Estimates for ideal, clean interfaces

Crystal & Method & Remark & Work of separation [J/m²] \\
\hline
P6/mmm BaAg5 (11-21) covered by Fm-3m Cu (110) & ML-predicted r2SCAN+rVV10 & - & 2.18 \\
I4/mmm In (001) covered by P4/mmm CoPt (001) & ML-predicted r2SCAN+rVV10 & - & 2.8 \\
P41212 SiO2 (001) covered by P-3m1 ZrTe2 (0001) & ML-predicted r2SCAN+rVV10 & this method failed a lab check: work of separation & 0.39 \\
film of Ca (001) on Na2O (110) (antifluorite type) & ML-predicted r2SCAN+rVV10 & this method failed a lab check: a work of adhesion's change between two substrates & 1.01 \\